According to ML-r2SCAN, a neutral missing nitrogen atom (VN) in Ti5Bi3N [P6_3/mcm, no. 193] (N-rich regime) has a formation energy of 2.62 eV. At the ML-r2SCAN level, a neutral missing tellurium atom (VTe) in BiAlTeO6 [P312, no. 149] (Te-rich regime) shows a formation energy of 10.01 eV. According to ML-r2SCAN, a neutral N vacancy in La12Lu2HfN15 [I4] (N-rich) has a formation energy of 2.81 eV. According to ML-r2SCAN, a neutral missing titanium atom (VTi) in Ti2W2C3 [Cmmm, no. 65] (Ti-rich regime) has a formation energy of 4.62 eV. At the ML-r2SCAN level, a neutral Ca vacancy in Ca3Sc [Pnma] (Ca-rich) shows a formation energy of 1.13 eV. At the ML-r2SCAN+rVV10 level, a neutral Bi vacancy in Ac3Ag3Bi4 [I-43d] (Bi-rich) shows a formation energy of 2.69 eV. According to ML-r2SCAN, a neutral missing selenium atom (VSe) in Bi3AsSe3 [R3m, no. 160] (Se-rich regime) has a formation energy of 1.73 eV. At the ML-r2SCAN level, a neutral missing oxygen atom (VO) in Ti4CO2 [Cmcm, no. 63] (O-rich regime) shows a formation energy of 5.36 eV. At the ML-r2SCAN level, a neutral monovacancy (VCo) in cobalt (Co) [Fm-3m, no. 225] (Co-rich regime) shows a formation energy of 1.85 eV. At the ML-r2SCAN level, a neutral Ge vacancy in Ca2Zn6Ge3 [P-62m] (Ge-rich) shows a formation energy of 1.69 eV. At the ML-r2SCAN+rVV10 level, a neutral missing carbon atom (VC) in MoCS [P-3m1, no. 164] (C-rich regime) shows a formation energy of 1.76 eV. At the ML-r2SCANh level, a neutral missing sulfur atom (VS) in ordered Mg0.25Zn0.75S [I-42m, no. 121] (S-rich regime) shows a formation energy of 4.23 eV. At the ML-r2SCAN level, a neutral missing oxygen atom (VO) in Hf3GeSbO6(AsO4)3 [Cm, no. 8] (O-rich regime) shows a formation energy of 1.80 eV. At the ML-r2SCAN level, a neutral Zn vacancy in Rb2ZnSe2 [Ibam] (Zn-rich) shows a formation energy of 3.18 eV. According to ML-r2SCAN, a neutral missing magnesium atom (VMg) in Mg15AlZn2In3 [P2/c, no. 13] (Mg-rich regime) has a formation energy of 0.29 eV. At the ML-r2SCAN level, a neutral Se vacancy in Sc2Te2Se [P63/mmc] (Se-rich) shows a formation energy of 4.45 eV.